Machine-learning estimates, not calculations

film of cubic LaSb (100) on tetragonal Mo<sub>2</sub>N (001); ML-predicted r2SCAN+rVV10; work of separation W<sub>sep</sub>: 1.73 J m-2
film of orthorhombic PtSi (011) on rhombohedral KNdS<sub>2</sub> (0001); ML-predicted r2SCAN+rVV10 (remark: this method failed a lab check: work of separation); work of separation W<sub>sep</sub>: 0.45 J m-2
film of hexagonal Pd<sub>2</sub>Si (11-21) on cubic Th<sub>3</sub>P<sub>4</sub> (110); ML-predicted r2SCAN+rVV10 (remark: this method failed a lab check: work of separation); work of separation W<sub>sep</sub>: 1.85 J m-2
P63mc AlN(10-10) on Pm-3m Sr3BiN(110); ML-predicted r2SCAN+rVV10; work of separation W<sub>sep</sub>: 1.3 J m-2
film of rhombohedral Y<sub>2</sub>C (0001) on tetragonal CuInS<sub>2</sub> (101); ML-predicted r2SCAN+rVV10 (remark: this method failed a lab check: work of separation); work of separation W<sub>sep</sub>: 2.62 J m-2
film of orthorhombic ZnAs (010) on orthorhombic BaZnF<sub>4</sub> (110); ML-predicted r2SCAN+rVV10; work of separation W<sub>sep</sub>: 0.57 J m-2
La (001) on top of rock salt-structured KBr (001); ML-predicted r2SCAN+rVV10 (remark: this method failed a lab check: a work of adhesion's change between two substrates); work of separation W<sub>sep</sub>: 0.37 J m-2
film of hexagonal Re (0001) on hexagonal ScB<sub>2</sub> (11-20); ML-predicted r2SCAN+rVV10; work of separation W<sub>sep</sub>: 4.56 J m-2